Estimates for ideal, clean interfaces

Compound  Method  Remark  Ideal work of separation [J/m2]
LaNi2(100)/MnS(100) interface  estimated r²SCAN+rVV10  this method failed a lab check: work of separation  1.78
ZrTe5(010)/Ga4GeO8(001) interface  estimated r²SCAN+rVV10  this method failed a lab check: work of separation  0.26
Fm-3m Co2MnSi(211) on P-3m1 Rb2PtC2(10-10)  estimated r²SCAN+rVV10  this method failed a lab check: work of separation  0.55
NbIr3(111)/Fe4N(111) interface  estimated r²SCAN+rVV10  -  5.61
NiAl(110)/Cs(100) interface  estimated r²SCAN+rVV10  -  0.96
Fe(100)/MgTa2O6(100) interface  estimated r²SCAN+rVV10  this method failed a lab check: work of separation  1.29
Ca2SnO4(101)/AlGaAs2(100) [zincblende (110)] interface  estimated r²SCAN+rVV10  -  1.37
YGe(010)/Bi2O2Se(101) interface  estimated r²SCAN+rVV10  this method failed a lab check: work of separation  1.33
LaBO3(100)/Gd3BiO3(20-1) interface  estimated r²SCAN+rVV10  -  1.55
P63/mmc Cr2AlC(0001) on Im-3m Ra(110)  estimated r²SCAN+rVV10  -  1.71
Ni3B(001)/FeCo(110) interface  estimated r²SCAN+rVV10  -  4.48
Ba2ZnAs2(010)/ZnF2(110) interface  estimated r²SCAN+rVV10  -  0.9